Estimates, from a fitted model

For each compound: ML-estimated incompressibility [GPa]; ML-estimated melting temperature [kelvin]
ZnH2: 23.2, 417
RbVCuO4: 48.1, 1195
CaCeF6: 49.2, 1061
cubic LaOs4Ge12 (Im-3, No. 204): 145, 1580
V2GeC0.21N0.79: 201, 1800
Fe7C1.5N1.5: 189, 1355
SeH2: 7.9, 298
TiPtO3: 206, 1640